Estimates, from a fitted model

# ML-estimated fundamental gap [electron volts]; ML-estimated average volume per atom [Å³]; ML-estimated room-temperature thermal conductivity [W/(m K)]; ML-estimated bulk modulus B [GPa]; ML-estimated enthalpy of formation ΔH_f [eV/atom]
NaErGa4Se8: 2.5, 25.1, 0.97, 36.3, -1.1
Mg0.91Zn0.09Te: 3.3, 32.3, 3.83, 40.0, -1.0
Sn0.5Ca0.5S: 1.6, 24.0, 1.65, 48.7, -1.5
Sb1.63Ga0.37Se0.3: 0.60, 29.3, 1.23, 34.9, -0.20
Cu1.5Au0.5CdGeS4 (space group I-42m): 1.8, 20.4, 1.27, 75, -0.48
Cd0.96In0.04S: 2.5, 25.0, 7.2, 60, -0.77
MgGa8GeSb6As4: 0.73, 26.2, 3.67, 64, -0.27
K0.6Na0.4SnSb: 0.48, 34.2, 1.25, 25.0, -0.36
Na2Be4B3.9Ga0.1O11: 6.4, 9.85, 3.44, 57, -2.8
LiAu(IO3)4: 2.6, 14.92, 1.22, 33.2, -0.45
NaSmSe2: 2.9, 26.5, 2.39, 39.1, -1.9
CsCuHfS3: 1.6, 23.5, 0.89, 41.6, -1.5
Pt0.1Hg7.4As4Cl6: 1.8, 25.7, 0.55, 29.9, -0.48
ZnHg3O2F4: 3.0, 14.22, 1.18, 81, -1.4
Nd3BaAs3O12: 4.9, 14.21, 2.07, 105, -2.8
Zn0.21Hg0.79Se: 0.39, 27.2, 0.89, 55, -0.33